At the ML-r2SCAN meta-GGA level, SrPt2In in P4mm shows an Im ε_inter at ħω = 1.5 eV of 20.8.

According to ML-r2SCAN meta-GGA, Cu2MgSc3 in No. 123 has an Im ε_inter at ħω = 1.5 eV of 13.6.

At the ML-r2SCAN meta-GGA level, Pd3Sr2Si4Ge in No. 143 shows an Im ε_inter at ħω = 1.5 eV of 19.1.

At the ML-r2SCAN meta-GGA level, WNb3 in No. 51 shows an Im ε_inter at ħω = 1.5 eV of 19.0.

According to ML-r2SCAN meta-GGA, Zn6IrFe2 in No. 164 has an Im ε_inter at ħω = 1.5 eV of 27.5.

At the ML-r2SCAN meta-GGA level, AgInSn in R3 shows an Im ε_inter at ħω = 1.5 eV of 42.5.

At the ML-r2SCAN meta-GGA level, In8Sr in No. 229 shows an Im ε_inter at ħω = 1.5 eV of 37.6.

According to ML-r2SCAN meta-GGA, Ba2C in No. 123 has an Im ε_inter at ħω = 1.5 eV of 8.9.